Estimates from a network trained on simulations for known or invented materials (not simulated directly):

With ML-r²SCAN, we obtain for ScTi₄Fe₅ (space group P4/mmm, tetragonal) a square root of the mean-square Fermi velocity of 5.76 ×10⁵ m/s.

With ML-r²SCAN shifted to the HSE06 gap, we obtain for BaMg3GeN4 (space group Cm) a real refractive index (589 nm) of 2.38.

Calculations on CsRbNaLiSb₄O₁₂ (space group P1̄, triclinic) with ML-r²SCAN yield a modulus of elasticity of 78 GPa.

Calculations on Sr₂SiMnO (space group P3₁21, trigonal) with ML-HSE yield an estimated band gap with SOC of 0.75 eV.

Calculations on Sc₃Ni₅B₂ (space group P4/mbm, tetragonal) with ML-r²SCAN yield a position of the lowest plasmon resonance of 14.4 eV.

With ML-r²SCAN, we obtain for Fe₂TiTe₄ (space group C2/m, monoclinic) an elastic anisotropy index Aᵁ of 0.52.

Calculations on Cs₃NaIrO₄ (space group C2/c, monoclinic) with ML-r²SCAN yield a maximum phonon wavenumber of 674 cm^-1.

With ML-r²SCAN+rVV10 and r²SCAN, we obtain for NaSn(NH₂)₃ (space group P2₁/c, monoclinic) a conduction-band Fröhlich electron–phonon coupling constant of 1.99.